Estimates, from a fitted model

entry: Ba2CoO2Cl2 | ML-estimated coefficient of thermal expansion | 27.6 ×10⁻⁶ K⁻¹

Yb4MgTiGe4O17 (RT): ML-estimated linear thermal expansion coefficient = 11 10⁻⁶/K

The ML-estimated linear thermal expansivity of ZnTeO4, for what it's worth, is 8.4 10⁻⁶/K.